Estimates for ideal, clean interfaces

According to surrogate r2SCAN+rVV10, HfSi (001) covered by YSi (111) has a work of separation of 2.1 J/m². At the surrogate r2SCAN+rVV10 level, KNdTe2 (0001) covered by Fe (111) (remark: this method failed a lab check: work of separation) shows a work of separation of 0.2 J/m². At the surrogate r2SCAN+rVV10 level, AlF3 (10-11) covered by Ni (111) (remark: this method failed a lab check: work of separation) shows a work of separation of 0.7 J/m². At the surrogate r2SCAN+rVV10 level, P6/mmm SrPd5(10-10) on P63/mmc Dy(0001) shows a work of separation of 4.2 J/m². According to surrogate r2SCAN+rVV10, Co2MnSi (111) covered by FeSn (0001) has a work of separation of 4.2 J/m². At the surrogate r2SCAN+rVV10 level, Ca2Si (001) covered by Ta (100) (remark: this method failed a lab check: work of separation) shows a work of separation of 1.9 J/m². At the surrogate r2SCAN+rVV10 level, P4/mmm MnPd(101) on C2/m Zn2V2O7(021) (remark: this method failed a lab check: work of separation) shows a work of separation of 1.8 J/m². At the surrogate r2SCAN+rVV10 level, the interface between Os (0001) and Si-terminated FeSi-type CoSi (111) (remark: this method has passed no lab check, and failed one on pairs that react) shows a work of separation of 4.2 J/m². At the surrogate r2SCAN+rVV10 level, the interface between Rh (111) and rock salt-type NaF (110) (remark: this method failed a lab check: a work of adhesion's change between two substrates) shows a work of separation of 0.6 J/m². According to surrogate r2SCAN+rVV10, TaC (100) covered by TbTe (100) has a work of separation of 1.2 J/m². At the surrogate r2SCAN+rVV10 level, Ti5Te4 (110) covered by Cu2SnTe3 (010) shows a work of separation of 0.5 J/m². According to surrogate r2SCAN+rVV10, Cr3C2 (100) covered by Ag (100) has a work of separation of 2.8 J/m². According to surrogate r2SCAN+rVV10, the interface between Zr (0001) and ZrO2 (001) (baddeleyite type) (remark: this method failed a lab check: a work of adhesion's change between two substrates) has a work of separation of 2.7 J/m². According to surrogate r2SCAN+rVV10, the interface between Pt3Sn (111) and SnO2-terminated cubic perovskite-type BaSnO3 (001) (remark: this method failed a lab check: a work of adhesion's change between two substrates) has a work of separation of 1.6 J/m². According to surrogate r2SCAN+rVV10, Fm-3m Ir(110) on Pm-3m ScAl3(110) has a work of separation of 5.2 J/m². At the surrogate r2SCAN+rVV10 level, SiO2 (101) [I-42d] covered by Sn2S3 (001) shows a work of separation of 1.5 J/m².